Rough figures, taken from calculations and perturbed at random

SiC (silicon carbide) [P6<sub>3</sub>mc, no. 186], hydrogen hopping between interstitial positions, 4H, -1 charge state
functional: approximate HSE06
migration energy barrier E<sub>m</sub> parallel to the (0 0 1) plane: 2.17 eV

GeO2 [P3121], C migration by the interstitial mechanism, α-quartz, charge +4
functional: approximate HSE06
remark: r2SCAN's barrier changed by +0.40 eV from the smaller supercell to the larger, so it may not be converged in the cell's size; In r2SCAN a form with the displaced host atom further from the guest, or the host further rearranged, lies up to 0.3 eV below the lowest compact form
barrier to long-range migration in three dimensions: 1.39 eV

CdTe [F-43m], In migration by the vacancy mechanism, zinc-blende, on Cd's site, paired with a vacancy of Cd, charge -1
functional: approximate HSE06
barrier to long-range migration in three dimensions: 1.1 eV

SnO<sub>2</sub> (tin dioxide) [P4<sub>2</sub>/mnm, no. 136], migration of the W<sub>Sn</sub>–Va<sub>Sn</sub> pair, rutile, -2 charge state
functional: approximate r2SCAN
migration barrier E<sub>m</sub> in the [0 0 1] direction: 3.81 eV